Estimates for ideal, clean interfaces

Formula	Functional	Remark	Result
fcc Ag (100) grown on antifluorite Mg2Si (110)	ML-predicted r2SCAN+rVV10	this method failed a lab check: work of separation	work per unit area to separate the interface into two free surfaces 1.68 J m⁻²
δ-NbN (100) grown on trigonal IrGe4 (10-10)	ML-predicted r2SCAN+rVV10	-	work per unit area to separate the interface into two free surfaces 1.6 J m⁻²
cubic Co2MnGa (111) grown on rhombohedral MoB2 (10-11)	ML-predicted r2SCAN+rVV10	-	work per unit area to separate the interface into two free surfaces 5.1 J m⁻²
Fd-3m LaRh2(110) on Fd-3m LiGa(111)	ML-predicted r2SCAN+rVV10	-	work per unit area to separate the interface into two free surfaces 2.27 J m⁻²
hexagonal Tc (0001) grown on tetragonal HfO2 (101)	ML-predicted r2SCAN+rVV10	this method failed a lab check: work of separation	work per unit area to separate the interface into two free surfaces 1.85 J m⁻²
cubic SrHg (100) grown on orthorhombic AgCuS (010)	ML-predicted r2SCAN+rVV10	this method failed a lab check: work of separation	work per unit area to separate the interface into two free surfaces 2.11 J m⁻²
P63/mmc Ti2AlC(0001) on R-3c LaAlO3(0001)	ML-predicted r2SCAN+rVV10	this method failed a lab check: work of separation	work per unit area to separate the interface into two free surfaces 1.96 J m⁻²
cubic Nb3Ge (111) grown on hexagonal YCuO2 (11-20)	ML-predicted r2SCAN+rVV10	this method failed a lab check: work of separation	work per unit area to separate the interface into two free surfaces 2.2 J m⁻²
monoclinic Bi2O3 (010) grown on hexagonal WSe2 (0001)	ML-predicted r2SCAN+rVV10	-	work per unit area to separate the interface into two free surfaces 0.26 J m⁻²
cubic TmAu (110) grown on cubic AgBr (111)	ML-predicted r2SCAN+rVV10	this method failed a lab check: work of separation	work per unit area to separate the interface into two free surfaces 1.76 J m⁻²
cubic CoAl (110) grown on β-Mo2N (001)	ML-predicted r2SCAN+rVV10	-	work per unit area to separate the interface into two free surfaces 3.38 J m⁻²
orthorhombic YGe (001) grown on η′-Cu6Sn5 (001)	ML-predicted r2SCAN+rVV10	-	work per unit area to separate the interface into two free surfaces 1.99 J m⁻²
Fm-3m HoS(100) on I4/m Ti5Te4(110)	ML-predicted r2SCAN+rVV10	-	work per unit area to separate the interface into two free surfaces 0.82 J m⁻²
Mo-terminated CuAl2-structured Mo2B (001)/Be (0001) interface	ML-predicted r2SCAN+rVV10	this method has passed no lab check, and failed one on pairs that react	reversible work per unit area to separate the interface into two free surfaces 4.58 J m⁻²
Fe(110) on CeO2(110) (fluorite structure)	ML-predicted r2SCAN+rVV10	this method failed a lab check: a work of adhesion's change between two substrates	reversible work per unit area to separate the interface into two free surfaces 1.88 J m⁻²
orthorhombic GdAlO3 (100) grown on cubic MgS (100)	ML-predicted r2SCAN+rVV10	-	work per unit area to separate the interface into two free surfaces 0.85 J m⁻²
cubic SrMg (111) grown on trigonal Er2O2Se (0001)	ML-predicted r2SCAN+rVV10	this method failed a lab check: work of separation	work per unit area to separate the interface into two free surfaces 1.28 J m⁻²
fcc Ag (110) grown on monoclinic Gd3BiO3 (100)	ML-predicted r2SCAN+rVV10	this method failed a lab check: work of separation	work per unit area to separate the interface into two free surfaces 1.16 J m⁻²
β′-NbRu (111) grown on hexagonal Pt2Ge (10-11)	ML-predicted r2SCAN+rVV10	-	work per unit area to separate the interface into two free surfaces 4.29 J m⁻²
half-Heusler DyNiSb (110) grown on monoclinic Ga2Se3 (010)	ML-predicted r2SCAN+rVV10	-	work per unit area to separate the interface into two free surfaces 1.34 J m⁻²
cubic PdCu3 (110) grown on cubic BaSnO3 (110)	ML-predicted r2SCAN+rVV10	this method failed a lab check: work of separation	work per unit area to separate the interface into two free surfaces 1.6 J m⁻²
C15 ScNi2 (110) grown on α-Ti2Se (100)	ML-predicted r2SCAN+rVV10	-	work per unit area to separate the interface into two free surfaces 3.55 J m⁻²
hexagonal Nb2GaC (0001) grown on CsCl-type NdHg (100)	ML-predicted r2SCAN+rVV10	-	work per unit area to separate the interface into two free surfaces 3.04 J m⁻²
Pnma LaYO3(100) on I4/mcm SrS2(112)	ML-predicted r2SCAN+rVV10	-	work per unit area to separate the interface into two free surfaces 1.43 J m⁻²
tetragonal TaO2 (100) grown on orthorhombic RuGa2 (111)	ML-predicted r2SCAN+rVV10	this method failed a lab check: work of separation	work per unit area to separate the interface into two free surfaces 1.68 J m⁻²
I41md TaAs(103) on Im-3m Na(110)	ML-predicted r2SCAN+rVV10	-	work per unit area to separate the interface into two free surfaces 1.18 J m⁻²
rock salt-structured TiC (110)/Al3Sc (111) interface	ML-predicted r2SCAN+rVV10	this method has passed no lab check, and failed one on pairs that react	reversible work per unit area to separate the interface into two free surfaces 4.02 J m⁻²
P4/mmm CoPt(001) on P-421c Pd4Se(001)	ML-predicted r2SCAN+rVV10	-	work per unit area to separate the interface into two free surfaces 3.8 J m⁻²
orthorhombic Ca2SnO4 (010) grown on rhombohedral Ba3As2O8 (0001)	ML-predicted r2SCAN+rVV10	-	work per unit area to separate the interface into two free surfaces 0.85 J m⁻²
P-3m1 CaMg2Bi2(0001) on Fm-3m LiH(100)	ML-predicted r2SCAN+rVV10	-	work per unit area to separate the interface into two free surfaces 0.47 J m⁻²
MAX-phase Ti2GaN (0001) grown on zinc-blende BeTe (111)A	ML-predicted r2SCAN+rVV10	this method failed a lab check: work of separation	work per unit area to separate the interface into two free surfaces 2.53 J m⁻²
tetragonal W2B (211) grown on cubic CaSe (100)	ML-predicted r2SCAN+rVV10	this method failed a lab check: work of separation	work per unit area to separate the interface into two free surfaces 1.37 J m⁻²